Estimated by a model fitted to DFT

Im-3m K(111)/Pm-3m TiTc(100) by ML-r²SCAN+rVV10 → work of interfacial separation 1.08 J/m2
Pbcm TlF(100)/P-3m1 BaMg2P2(0001) by ML-r²SCAN+rVV10 → work of interfacial separation 0.56 J/m2
Fm-3m TiC(100)/Fm-3m DyH2(111) by ML-r²SCAN+rVV10 → work of interfacial separation 2.13 J/m2
I4_1/amd Sn(101)/P2_1/c Bi2O3(010) by ML-r²SCAN+rVV10 (remark: this method failed a lab check: work of separation) → work of interfacial separation 0.55 J/m2
P42/mnm MoO2(100) on Fm-3m Mg2Sn(110) by ML-r²SCAN+rVV10 (remark: this method failed a lab check: work of separation) → work of interfacial separation 1.7 J/m2
P-31c Ti3O(10-10)/P6_3/mmc Ti2AlC(0001) by ML-r²SCAN+rVV10 → work of interfacial separation 3.55 J/m2
Pm-3m PrHg(111)/Fm-3m ThN(111) by ML-r²SCAN+rVV10 → work of interfacial separation 1.98 J/m2
R-3m RbDyO2(0001) on F-43m ZnTe(110) by ML-r²SCAN+rVV10 → work of interfacial separation 0.23 J/m2
Pnma PtSi(100)/Pm-3m HoMg(100) by ML-r²SCAN+rVV10 → work of interfacial separation 3.84 J/m2
I4/m Nb5Se4(110)/Im-3m Fe(111) by ML-r²SCAN+rVV10 → work of interfacial separation 2.12 J/m2
Cmcm SrSn(010)/P6_3/mmc WSe2(0001) by ML-r²SCAN+rVV10 (remark: this method failed a lab check: work of separation) → work of interfacial separation 0.66 J/m2
C2/m NbTe2(10-1)/P4/nmm ZrS(001) by ML-r²SCAN+rVV10 → work of interfacial separation 0.56 J/m2
Ga-terminated Ti2GaC(0001) covered by Ag(111) by ML-r²SCAN+rVV10 (remark: this method has passed no lab check, and failed one on pairs that react) → work of separation (WoS) 2.14 J/m2
Immm V3B4(001)/P6_3/mmc Tb(0001) by ML-r²SCAN+rVV10 → work of interfacial separation 3.6 J/m2
I4/mmm Mn2Au(001) on P6/mmm TaB2(10-11) by ML-r²SCAN+rVV10 → work of interfacial separation 3.53 J/m2
Pm-3n Nb3Sn(100)/C2/m NbSb2(20-1) by ML-r²SCAN+rVV10 → work of interfacial separation 2.61 J/m2
P6_3/mcm Hf5Si3(10-10)/P6_3/mmc Hf(0001) by ML-r²SCAN+rVV10 → work of interfacial separation 4.06 J/m2
Pm-3m KZnF3(110)/F-43m AgI(110) by ML-r²SCAN+rVV10 → work of interfacial separation 0.27 J/m2
Immm Nb3B4(001)/F-43m CdTe(100) by ML-r²SCAN+rVV10 (remark: this method failed a lab check: work of separation) → work of interfacial separation 2.09 J/m2
P42/mnm Ti2N(111) on Ibam V6Si5(110) by ML-r²SCAN+rVV10 → work of interfacial separation 3.91 J/m2
Fm-3m NdSb(100)/Pm-3m TbMg(110) by ML-r²SCAN+rVV10 → work of interfacial separation 1.13 J/m2
Pmmn Cu3Ge(001) on P-6m2 WC(10-10) by ML-r²SCAN+rVV10 → work of interfacial separation 2.7 J/m2
Fm-3m RbH(100)/Fd-3m Si(100) by ML-r²SCAN+rVV10 → work of interfacial separation 0.76 J/m2
Pa-3 RuS2(100)/Pm-3m SrTiO3(110) by ML-r²SCAN+rVV10 → work of interfacial separation 1.07 J/m2
Pnnm Ti2Se(100)/P3_221 SiO2(10-10) by ML-r²SCAN+rVV10 (remark: this method failed a lab check: work of separation) → work of interfacial separation 2.74 J/m2
P4/mmm MnIr(110) on R-3m RbLaSe2(0001) by ML-r²SCAN+rVV10 (remark: this method failed a lab check: work of separation) → work of interfacial separation 0.38 J/m2
P2_13 CoSi(100)/P4_2/mnm TiO2(110) by ML-r²SCAN+rVV10 (remark: this method failed a lab check: work of separation) → work of interfacial separation 1.21 J/m2
W2B(101) covered by Pb(111) by ML-r²SCAN+rVV10 (remark: this method has passed no lab check, and failed one on pairs that react) → work of separation (WoS) 2.32 J/m2
Fd-3m TiW(110) [bcc (110)]/P6/mmm YCo5(0001) by ML-r²SCAN+rVV10 → work of interfacial separation 4.83 J/m2
Fm-3m Al(110)/F-43m LiZnP(110) by ML-r²SCAN+rVV10 (remark: this method failed a lab check: work of separation) → work of interfacial separation 1.08 J/m2
I4_1md TaAs(101)/Pm-3m RbCaF3(110) by ML-r²SCAN+rVV10 (remark: this method failed a lab check: work of separation) → work of interfacial separation 1.04 J/m2
PdSi(111) covered by Fe(110) by ML-r²SCAN+rVV10 (remark: this method has passed no lab check, and failed one on pairs that react) → work of separation (WoS) 3.7 J/m2